Surrogate-model predictions

film of orthorhombic Ag$_{3}$Sn(001) on orthorhombic CaTi$_{2}$O$_{4}$(001) by ML-predicted r2SCAN+rVV10 -> work of separation 1.53 J/m²
film of cubic Ni(110) on tetragonal K$_{2}$HgO$_{2}$(001) by ML-predicted r2SCAN+rVV10 (remark: this method failed a lab check: work of separation) -> work of separation 0.42 J/m²
Fd-3m ZrMo2(110) on Cmcm TiSi2(021) by ML-predicted r2SCAN+rVV10 -> work of separation 4.52 J/m²
film of cubic Nb(111) on cubic Au(111) by ML-predicted r2SCAN+rVV10 -> work of separation 3.78 J/m²
P-6m2 MoP(10-11) on P63/m Nb3S4(11-20) by ML-predicted r2SCAN+rVV10 -> work of separation 2.17 J/m²
film of hexagonal Tm(0001) on hexagonal Ru$_{7}$B$_{3}$(0001) by ML-predicted r2SCAN+rVV10 -> work of separation 4.75 J/m²
film of rhombohedral NiS(02-21) on cubic YPt$_{3}$(110) by ML-predicted r2SCAN+rVV10 -> work of separation 2.65 J/m²
Al(001) in contact with CrB-type YSi(010) by ML-predicted r2SCAN+rVV10 (remark: this method has passed no lab check, and failed one on pairs that react) -> work of separation 1.81 J/m²
film of hexagonal CrSb(0001) on tetragonal TaTe$_{4}$(100) by ML-predicted r2SCAN+rVV10 -> work of separation 1.33 J/m²
film of cubic Ta(110) on cubic BaSnO$_{3}$(100) by ML-predicted r2SCAN+rVV10 (remark: this method failed a lab check: work of separation) -> work of separation 3.22 J/m²
film of cubic YH$_{2}$(111) on hexagonal ZrTe(10-11) by ML-predicted r2SCAN+rVV10 -> work of separation 1.64 J/m²
film of cubic CuAu$_{3}$(100) on hexagonal Ti(10-10) by ML-predicted r2SCAN+rVV10 -> work of separation 4.09 J/m²
Pm-3m TiRu(100) on I41md NbAs(001) by ML-predicted r2SCAN+rVV10 -> work of separation 4.52 J/m²
P4/nmm Ta2Se(001) on Pm-3m LaPb3(100) by ML-predicted r2SCAN+rVV10 -> work of separation 0.93 J/m²
film of cubic NaCl(110) on orthorhombic Sb$_{2}$Se$_{3}$(100) by ML-predicted r2SCAN+rVV10 -> work of separation 0.26 J/m²
film of 6H SiC(0001)B on orthorhombic CaH$_{2}$(001) by ML-predicted r2SCAN+rVV10 -> work of separation 1.99 J/m²
Fm-3m ZrO2(111) on Immm Na2PtO2(001) by ML-predicted r2SCAN+rVV10 -> work of separation 0.71 J/m²
Ce(001) in contact with CuAl2-type Ta$_{2}$Si(112) by ML-predicted r2SCAN+rVV10 (remark: this method has passed no lab check, and failed one on pairs that react) -> work of separation 3.2 J/m²
film of cubic MgCu$_{2}$(111) on tetragonal SnO$_{2}$(101) by ML-predicted r2SCAN+rVV10 (remark: this method failed a lab check: work of separation) -> work of separation 2.79 J/m²
Pmc21 AlInN2(010) [wurtzite (10-10)] on Pnma SrCO3(101) by ML-predicted r2SCAN+rVV10 -> work of separation 0.83 J/m²
Pm-3m ScPt3(111) on P3221 SiO2(10-10) by ML-predicted r2SCAN+rVV10 (remark: this method failed a lab check: work of separation) -> work of separation 2.84 J/m²
film of SiC(110) (F-43m) on cubic GaSb(110) by ML-predicted r2SCAN+rVV10 -> work of separation 1.84 J/m²
film of cubic MgAg(110) on monoclinic TaAs$_{2}$(20-1) by ML-predicted r2SCAN+rVV10 -> work of separation 2.01 J/m²
Pa-3 RuTe2(110) on P42/mnm MgF2(110) by ML-predicted r2SCAN+rVV10 -> work of separation 0.38 J/m²
P-6m2 MoP(10-11) on P4/mmm NbRu(110) by ML-predicted r2SCAN+rVV10 -> work of separation 4.41 J/m²
Ir(001) in contact with zircon-type YVO$_{4}$(110) by ML-predicted r2SCAN+rVV10 (remark: this method failed a lab check: a work of adhesion's change between two substrates) -> work of separation 1.31 J/m²
film of monoclinic ScAl$_{3}$N$_{4}$(010) [wurtzite (11-20)] on orthorhombic K$_{2}$SO$_{4}$(100) by ML-predicted r2SCAN+rVV10 -> work of separation 0.82 J/m²
film of tetragonal V$_{3}$S(110) on cubic HfN(100) by ML-predicted r2SCAN+rVV10 -> work of separation 3.73 J/m²
film of hexagonal Zr(0001) on rhombohedral BiFeO$_{3}$(11-20) by ML-predicted r2SCAN+rVV10 (remark: this method failed a lab check: work of separation) -> work of separation 4.58 J/m²
film of hexagonal LiPd(10-11) on trigonal Ta$_{2}$C(10-10) by ML-predicted r2SCAN+rVV10 -> work of separation 3.59 J/m²
P4/mmm NbRu(101) on I4/mmm SrGa4(112) by ML-predicted r2SCAN+rVV10 -> work of separation 2.67 J/m²
film of cubic InSb(110) on monoclinic LaTaO$_{4}$(001) by ML-predicted r2SCAN+rVV10 -> work of separation 0.4 J/m²